However they are worded, all statements below give machine-learned estimates of the named method's results, not calculations or measurements. Some random noise has been added.

With exchange and correlation described by ML-estimated r2SCAN, the relaxed work of separation (cost per unit area of detaching the film, with the impurity on the more favourable face) for an overlayer of W(110) on rock salt-type MgO(110) with 12.7 atoms of Mg per square nanometre at the buried interface (remark: not checked against measurements) is 1.61 J/m2.
Note on the Co(0001)/orthorhombic perovskite-type LaScO3(100) boundary decorated with 9.5e14 atoms/cm² of B (remark: not checked against measurements): relaxed separation energy per unit area with ML-estimated r2SCAN is about 1.5 J/m².
We consider one B atom adsorbed on the sheet with one Na atom adsorbed on the sheet as its nearest neighbour in monolayer MoTe2, for which the ML-estimated HSE06 pair stabilization energy (energy saved by combining two neutral defects into a neutral complex) is about 1.64 eV.
The separation energy per unit area (after relaxation, impurity kept on the side that minimizes the energy) for Pt(111) in contact with rock salt-type MgO(110) across an interface containing B at a dose of 1.3e15 cm^-2 (remark: not checked against measurements), according to ML-estimated r2SCAN, is about 2.8 J/m2.
In the case of the Cr(110)/TiN(110) (rock salt structure) boundary decorated with a sheet density of 9.2e14 S atoms per cm² (remark: not checked against measurements), the relaxed work of adhesion from ML-estimated r2SCAN is about 1.38 J/m².
The ML-estimated r2SCAN result for the interfacial dopant segregation energy of an interstitial Ag atom at the interface of Si(110) with an overlayer of Ta3Au (relaxed from COD 1510309) (remark: an idealized interface) is -2.5 eV.
The ML-estimated HSE06 result for the defect-pair binding energy (all species neutral, positive for attraction) of the 1NN complex of the Mg_Ga substitutional defect with C substituting for As in zinc-blende GaAs is about 0.11 eV.
In the case of a complex of the Y_Si substitutional defect and the Sc_Si substitutional defect at nearest-neighbour separation in Si, the complex binding energy (sum of the two neutral formation energies minus that of the neutral pair) from ML-estimated HSE06 is about 2.7 eV.
If you need the interstitial binding energy (relative to the existing neutral cluster and a distant neutral interstitial, positive if bound) for interstitial Al added to a cluster of three P substituted next to a vacancy in germanium, ML-estimated HSE06 gives about 4.84 eV.
Going by ML-estimated HSE06, the binding energy (energy released when two neutral defects form a neutral pair) for interstitial Fe and C at an interstitial site on neighbouring sites in SnO2 should be about 2.4 eV.
